# A fitted model's guesses

When a-Ge12Sb30S58 is calculated with ML-r2SCAN+D3 (remark: a learned potential made the glass), the estimated band gap E_g excluding band-tail states is 1.91 eV.
When a-Sb10Te90 is calculated with ML-hybrid DFT (HSE06) (remark: a learned potential made the glass), the estimated band gap E_g excluding band-tail states is 1.06 eV.
We ran ML-DFT (r2SCAN) on a-Ta0.66Si0.34O1.873N0.305 (remark: a learned potential made the glass) and found that its estimated electronic gap counting tail states is 2.93 eV.
When amorphous Ge29As35Te30Se6 is calculated with ML-r2SCAN+D3 (remark: a learned potential made the glass), the estimated band gap E_g excluding band-tail states is 1.09 eV.
When amorphous As27Te40Se33 is calculated with ML-hybrid DFT (HSE06) (remark: a learned potential made the glass), the estimated band gap E_g excluding band-tail states is 1.57 eV.
We ran ML-hybrid DFT (HSE06) on amorphous La61Ta25Si14 oxide (remark: a learned potential made the glass) and found that its estimated electronic gap counting tail states is 5.18 eV.
When amorphous As25Si19Ga11Te35Se10 is calculated with ML-hybrid DFT (HSE06) (remark: a learned potential made the glass), the estimated band gap E_g excluding band-tail states is 1.73 eV.
We ran ML-DFT (r2SCAN) on amorphous 88.8SiO2-7La2O3-4.3TiO2 (mol%) (remark: a learned potential made the glass) and found that its estimated electronic gap counting tail states is 3.95 eV.